Estimates, from a fitted model

Columns: ML-estimated band gap [electron volts]; ML-estimated highest Raman-active frequency [cm⁻¹]; ML-estimated characteristic Debye temperature [kelvin]; ML-estimated fusion temperature [K]
P4/mnc Br4OTl6: 2.2, 290, 100, 637
Fe1.9In0.1O3: 2.2, 667, 560, 1704
CuO4P2: 2.9, 1162, 330, 847
Li0.98Cs0.02NbWO6: 3.4, 968, 450, 1503
Ca2Se3Sn: 1.8, 212, 260, 1476
Dy0.03Y3.97GaSbS9: 2.1, 396, 300, 1467
WS1.62Se0.38: 2.0, 439, 250, 1624
PdSe1.8S0.2O5: 2.3, 956, 230, 771
Al0.98Cd0.01Sb0.99Te0.02: 1.7, 331, 280, 1245
CaSe0.92S0.08: 3.9, 226, 330, 2320
HgS4SnZn: 2.2, 365, 220, 1087
Zn0.2Ga0.2Sb0.8Te0.8: 0.62, 191, 190, 812
Cu0.99Co0.01Cl2: 2.3, 362, 180, 601
Cu0.55Ga0.9Ge0.1S2: 2.3, 392, 330, 1290
Na0.6Co0.8Cd0.2O2: 1.0, 678, 370, 1116
As2F3La5S9: 2.6, 428, 280, 1425